{"compound": "Y2V3Sn5", "space_group": "Cmc21", "method": "ML-r2SCAN", "resistivity ρ at 300 K [uOhm cm]": 146}
{"compound": "Ga6AgGeSeS4", "space_group": "Pmmm", "method": "ML-PBEsol + SOC", "resistivity ρ at 300 K [uOhm cm]": 41}